A fitted model's guesses (not simulated directly):

Nb4N3 [I4/mmm]
functional: ML-DFT (r2SCAN)
orientation-averaged linear expansion coefficient α(300 K): 6.0 ppm/°C

Ga12Hg3Sb12SeS2 [R-3m]
functional: ML-r²SCAN+rVV10, quasi-harmonic to first order
r²SCAN orientation-averaged coefficient of linear thermal expansion at room temperature: 7.0 ppm/°C

La3ZnN [Pm-3m]
functional: ML-DFT (r2SCAN)
orientation-averaged linear expansion coefficient α(300 K): 9.4 ppm/°C

RaAgSb [P63/mmc]
functional: ML-r²SCAN+rVV10, quasi-harmonic to first order
r²SCAN orientation-averaged coefficient of linear thermal expansion at room temperature: 14.7 ppm/°C

SrFe2S4 [I422]
functional: ML-r²SCAN, quasi-harmonic to first order
r²SCAN orientation-averaged coefficient of linear thermal expansion at room temperature: 13.7 ppm/°C

RbHf10CN11 [P2/m]
functional: ML-DFT (r2SCAN)
orientation-averaged linear expansion coefficient α(300 K): 7.2 ppm/°C

Nb6Cr5In2B7 [P-4]
functional: ML-DFT (r2SCAN)
orientation-averaged linear expansion coefficient α(300 K): 6.9 ppm/°C

Ba3Zr2O7 [I4/mmm]
functional: ML-r²SCAN, quasi-harmonic to first order
r²SCAN orientation-averaged coefficient of linear thermal expansion at room temperature: 8.8 ppm/°C

Sc2WN4 [P2/c]
functional: ML-DFT (r2SCAN)
orientation-averaged linear expansion coefficient α(300 K): 6.4 ppm/°C

LaScAl2O6 [Pmn21]
functional: ML-r²SCAN, quasi-harmonic to first order
r²SCAN orientation-averaged coefficient of linear thermal expansion at room temperature: 7.6 ppm/°C

Zr6Ru6P17 [I-43m]
functional: ML-r²SCAN, quasi-harmonic to first order
r²SCAN orientation-averaged coefficient of linear thermal expansion at room temperature: 7.4 ppm/°C

Ba3GeO5 [P4/mmm]
functional: ML-r²SCAN, quasi-harmonic to first order
r²SCAN orientation-averaged coefficient of linear thermal expansion at room temperature: 14.4 ppm/°C

Hf2Si3CO12 [Fmm2]
functional: ML-r²SCAN+U
orientation-averaged linear expansion coefficient α(300 K): 1.7 ppm/°C

PtRhSbO6 [P-31c]
functional: ML-r²SCAN, quasi-harmonic to first order
r²SCAN orientation-averaged coefficient of linear thermal expansion at room temperature: 5.0 ppm/°C

RbTa(AsO4)2 [C2/m]
functional: ML-DFT (r2SCAN)
orientation-averaged linear expansion coefficient α(300 K): 13.6 ppm/°C

MgTa2NiIr2 [P2/m]
functional: ML-r²SCAN, quasi-harmonic to first order
r²SCAN orientation-averaged coefficient of linear thermal expansion at room temperature: 7.8 ppm/°C

MgGa2S4 [C2]
functional: ML-r²SCAN, quasi-harmonic to first order
r²SCAN orientation-averaged coefficient of linear thermal expansion at room temperature: 7.3 ppm/°C

C11H17NO5 [P21]
functional: ML-DFT (r2SCAN)
orientation-averaged linear expansion coefficient α(300 K): 24.3 ppm/°C

BaGdZn2Ge2 [P63/mmc]
functional: ML-r²SCAN, quasi-harmonic to first order
r²SCAN orientation-averaged coefficient of linear thermal expansion at room temperature: 13.3 ppm/°C

Fe4YGa2 [R-3m]
functional: ML-r²SCAN, quasi-harmonic to first order
r²SCAN orientation-averaged coefficient of linear thermal expansion at room temperature: 13.2 ppm/°C

Zr4TaGe4 [I4/m]
functional: ML-r²SCAN, quasi-harmonic to first order
r²SCAN orientation-averaged coefficient of linear thermal expansion at room temperature: 8.2 ppm/°C

AgAlO2 [I-42d]
functional: ML-DFT (r2SCAN)
orientation-averaged linear expansion coefficient α(300 K): 5.8 ppm/°C

In2Cu2SiSe4S [Pmn21]
functional: ML-DFT (r2SCAN)
orientation-averaged linear expansion coefficient α(300 K): 11.9 ppm/°C

TiN [P-6m2]
functional: ML-DFT (r2SCAN)
orientation-averaged linear expansion coefficient α(300 K): 6.2 ppm/°C

Mg4ZnTe5 [Cmc21]
functional: ML-r²SCAN, quasi-harmonic to first order
r²SCAN orientation-averaged coefficient of linear thermal expansion at room temperature: 6.5 ppm/°C

CuInSnSe4 [I-4]
functional: ML-r²SCAN, quasi-harmonic to first order
r²SCAN orientation-averaged coefficient of linear thermal expansion at room temperature: 10.4 ppm/°C

LaNd7O12 [C2/c]
functional: ML-DFT (r2SCAN)
orientation-averaged linear expansion coefficient α(300 K): 7.2 ppm/°C

In4GeS4 [Pa-3]
functional: ML-DFT (r2SCAN)
orientation-averaged linear expansion coefficient α(300 K): 7.0 ppm/°C

NiNb2O6 [P42/mnm]
functional: ML-r²SCAN, quasi-harmonic to first order
r²SCAN orientation-averaged coefficient of linear thermal expansion at room temperature: 7.0 ppm/°C

Ba3PtZrSe4S2 [Cc]
functional: ML-r²SCAN+rVV10, quasi-harmonic to first order
r²SCAN orientation-averaged coefficient of linear thermal expansion at room temperature: 12.9 ppm/°C

RuSb2 [Pnnm]
functional: ML-DFT (r2SCAN)
orientation-averaged linear expansion coefficient α(300 K): 7.1 ppm/°C

Al2Zn6HgSe10 [R-3c]
functional: ML-r²SCAN+rVV10, quasi-harmonic to first order
r²SCAN orientation-averaged coefficient of linear thermal expansion at room temperature: 6.9 ppm/°C